Estimated by a model fitted to DFT

When Fm-3m Pb(110) on P42/nmc HfO2(100) is calculated with surrogate r2SCAN+rVV10 (remark: this method failed a lab check: work of separation), the W_sep is 0.7 J/m2.
We ran surrogate r2SCAN+rVV10 on I4/mmm TiH2(112) on R-3m Y2C(0001) and found that its W_sep is 2.1 J/m2.
When CaGeN2(100) with a Co2AlSi2(01-11) overlayer is calculated with surrogate r2SCAN+rVV10 (remark: this method failed a lab check: work of separation), the W_sep is 2.4 J/m2.
When WSi2(001) with a Mo5Si3(110) overlayer is calculated with surrogate r2SCAN+rVV10, the W_sep is 3.8 J/m2.